Properties predicted by machine learning for known or invented materials (not first-principles results):

Calculations on interstitial O in Ba4Al6O13 (space group I-43m) (in the growth that favours it most) with ML-r²SCAN with HSE06 band edges (remark: further charges may be stable) yield an E_form (E_F at midgap) of 1.5 eV.

With ML-r²SCAN+rVV10 with HSE06 band edges, we obtain for a selenium vacancy (VSe) in ZnHg10Te8Se3 (space group P1, No. 1) (Δμ at the growth limit of lowest defect ΔH_f) (remark: further charges may be stable) an E_form (E_F at midgap) of 0.7 eV.

With an ML model of the study of a defect (r²SCAN, against HSE06's band edges), we obtain for Dy vacancy in CeEuDy2HS5 (space group Pnma) (remark: further charges may be stable) a defect formation enthalpy at mid-gap E_F under the growth conditions most favourable to the defect of 1.4 eV.

With ML-r²SCAN with HSE06 band edges, we obtain for Zr on Sc's site in Sc2Se3 (space group C2/m) (in the growth that favours it most) (remark: further charges may be stable) an E_form (E_F at midgap) of -0.5 eV.

With an ML model of the study of a defect (r²SCAN, against HSE06's band edges), we obtain for a calcium interstitial (Ca_i) in antifluorite Mg2C (remark: further charges may be stable) a defect formation enthalpy at mid-gap E_F under the growth conditions most favourable to the defect of 4.2 eV.

Calculations on cerium substituting for indium (CeIn) in TlInO2 (space group P63/mmc, No. 194) with an ML model of the study of a defect (r²SCAN+rVV10, against HSE06's band edges) (remark: further charges may be stable) yield a defect formation enthalpy at mid-gap E_F under the growth conditions most favourable to the defect of 0.8 eV.

Calculations on silicon substituting for boron (SiB) in Cu2AlBSe4 (space group I-4, No. 82) (Δμ at the growth limit of lowest defect ΔH_f) with ML-r²SCAN with HSE06 band edges (remark: further charges may be stable) yield an E_form (E_F at midgap) of 1.5 eV.

Calculations on a lithium interstitial (Li_i) in Ca6RuO7(OH) (space group I4mm, No. 107) (Δμ at the growth limit of lowest defect ΔH_f) with ML-r²SCAN with HSE06 band edges (remark: further charges may be stable) yield an E_form (E_F at midgap) of 0.9 eV.

Calculations on Si on Al's site in Dy3Al5O12 (space group Ia-3d) (in the growth that favours it most) with ML-r²SCAN with HSE06 band edges (remark: further charges may be stable) yield an E_form (E_F at midgap) of -1.3 eV.

Calculations on a bismuth vacancy (VBi) in BiSnTaO6 (space group P-31c, No. 163) (Δμ at the growth limit of lowest defect ΔH_f) with ML-r²SCAN with HSE06 band edges (remark: further charges may be stable) yield an E_form (E_F at midgap) of 1.4 eV.

Calculations on cobalt substituting for nickel (CoNi) in Zn2Ni3O8 (space group C2/m, No. 12) with an ML model of the study of a defect (r²SCAN, against HSE06's band edges) (remark: further charges may be stable) yield a defect formation enthalpy at mid-gap E_F under the growth conditions most favourable to the defect of 0.2 eV.

Calculations on a hydrogen interstitial (H_i) in As2Te3 (space group R-3m, No. 166) with an ML model of the study of a defect (r²SCAN+rVV10, against HSE06's band edges) (remark: further charges may be stable) yield a defect formation enthalpy at mid-gap E_F under the growth conditions most favourable to the defect of 1.5 eV.

With an ML model of the study of a defect (r²SCAN, against HSE06's band edges), we obtain for nickel substituting for indium (NiIn) in InS (space group Pnnm, No. 58) (remark: further charges may be stable) a defect formation enthalpy at mid-gap E_F under the growth conditions most favourable to the defect of 1.8 eV.

With ML-r²SCAN with HSE06 band edges, we obtain for an aluminum vacancy (VAl) in ordered Ga0.75Al0.25N (space group P-43m, No. 215) (Δμ at the growth limit of lowest defect ΔH_f) (remark: further charges may be stable) an E_form (E_F at midgap) of 7.6 eV.

With an ML model of the study of a defect (r²SCAN, against HSE06's band edges), we obtain for interstitial Mg in CdSe (space group F-43m) (remark: further charges may be stable) a defect formation enthalpy at mid-gap E_F under the growth conditions most favourable to the defect of 0.1 eV.

With ML-r²SCAN+rVV10 with HSE06 band edges, we obtain for interstitial H in CuSbS2 (space group Pnma) (in the growth that favours it most) (remark: further charges may be stable) an E_form (E_F at midgap) of 1.6 eV.